Surrogate-model predictions

Sb in interstitial configuration carrying total charge +3 in ZrO2 (tetragonal) was studied in ML-estimated HSE06, where its migration enthalpy equals 1.88 eV.
Within ML-predicted HSE06, the -1 state of the Ge_Ga–V_Ga complex in GaSb in F-43m (zinc-blende) is found to have a migration barrier of 1.8 eV.
Within estimated r2SCAN, Ta atom at an interstitial site, q = -1 in Ge (diamond-cubic) is found to have an energy barrier for diffusion (excluding formation) of 1.54 eV.
Ge migration by the vacancy mechanism in ZnO in P63mc (wurtzite, on Zn's site, paired with a vacancy of Zn, charge 0) was studied in ML-predicted r2SCAN, where its migration energy equals 1.62 eV.
Within ML-r2SCAN, P_i in charge state -1 in Ga2O3 (β-phase) is found to have a migration barrier of 0.93 eV.
Within ML-HSE06, Ge interstitial [0] in ZnSe (zinc-blende) is found to have a hopping barrier for long-range diffusion of 0.67 eV.
Within ML-r2SCAN, the Ge_C–V_C complex in rock-salt TiC is found to have a long-range migration barrier of 4.9 eV.
Interstitially diffusing Zn in charge state +2 in C in Fd-3m (diamond-cubic) was studied in ML-estimated r2SCAN, where its kinetic barrier to long-range diffusion equals 1.3 eV.
Within ML-estimated HSE06, C migration by the vacancy mechanism in ZrSiO4 in I41/amd (zircon-type, on O's site, paired with a vacancy of O, charge +2) is found to have a diffusion barrier of 2.16 eV.
Within ML-predicted r2SCAN, the 0 state of vacancy-assisted Ba on Si sites (with V_Si) in SiC in P63mc (4H) is found to have a migration barrier of 4.76 eV.
Within ML-r2SCAN, migration of interstitial Br in ZnTe in F-43m (zinc-blende, charge +1) is found to have a long-range migration barrier of 0.65 eV.
Si migration by the interstitial mechanism in CaF2 in Fm-3m (fluorite-type, charge +4) was studied in ML-r2SCAN, where its migration barrier equals 2.33 eV.